Surrogate-model predictions

{"formula": "4H-SiC", "case": "S_C substitution beside substitutional chlorine on the carbon sublattice", "xc": "ML-predicted HSE06", "remark": "shallow levels aren't counted", "E(+3/+1) − E_VBM [eV]": 1.87}
{"formula": "β-Ga2O3", "case": "nearest-neighbour pair of interstitial Cu and Te at a site normally held by O", "xc": "ML-predicted HSE06", "binding energy of the +6 complex [eV]": -1.55}
{"formula": "BAs", "sg": "F-43m", "case": "Ti interstitial [+2], zinc-blende", "xc": "ML-r2SCAN", "long-range migration barrier [eV]": 2.58}
{"formula": "Hf0.5Zr0.5O2 in hafnia's polar orthorhombic form, with Hf and Zr in alternate (001) planes", "case": "complex of the Mg-on-Hf substitution and a single Hf interstitial at nearest-neighbour separation", "xc": "ML-HSE06", "reaction energy gain for Mg_Hf(-2) + Hf_i(+1) → Mg_Hf–Hf_i(-1) [eV]": 1}
{"formula": "rhombohedral LaAlO3", "case": "interstitial C next to interstitial Mn", "xc": "ML-HSE06", "binding energy (attraction positive) for C_i(+1) + Mn_i(+1) → C_i–Mn_i(+2) [eV]": 0.87}
{"formula": "ZrO2", "sg": "P21/c", "case": "interstitial ruthenium diffusion, monoclinic, charge 0", "xc": "ML-predicted r2SCAN", "migration barrier [eV]": 2.48}
{"formula": "wurtzite GaN", "case": "substitutional Be on the Ga site paired with Cl occupying one N site at nearest-neighbour distance", "xc": "ML-estimated HSE06", "binding energy, neutral complex from neutral partners [eV]": 4.48}
{"formula": "cubic BN", "case": "P on B's site next to Ti on B's site", "xc": "ML-HSE06", "remark": "shallow levels aren't counted", "ε(+3/+2) above the valence band maximum [eV]": 2.11}
{"formula": "monoclinic HfO2", "case": "interstitial Cr next to interstitial Cu", "xc": "ML-predicted HSE06", "remark": "shallow levels aren't counted", "transition level below conduction band (-2/-3) [eV]": 0.06}
{"formula": "A-La2O3", "case": "complex of Cu at an interstitial site and Mo at a site normally held by La at nearest-neighbour separation", "xc": "ML-estimated HSE06", "remark": "shallow levels aren't counted", "ε(+2/+1) − E_V [eV]": 3.72}
{"formula": "wurtzite AlN", "case": "single H interstitial as a nearest neighbour of one Mn atom in place of a host Al atom", "xc": "ML-predicted HSE06", "binding energy, neutral complex from neutral partners [eV]": 3.09}
{"formula": "low quartz (SiO2)", "case": "Nb replacing a Si atom next to an O interstitial", "xc": "ML-predicted HSE06", "stabilization energy of the pair in Nb_Si(0) + O_i(-2) → Nb_Si–O_i(-2) [eV]": 1.19}